Machine-learning estimates, not calculations

compound; space group; system; functional; binding energy E_b (isolated defects minus complex) for Ti_Hf[2−] + Liᵢ[+] → (Ti_Hf–Liᵢ)[−] [eV]
o-HfO₂; Pca2₁; Ti-for-Hf substitution paired with Li at an interstitial site; estimated HSE06; 0.98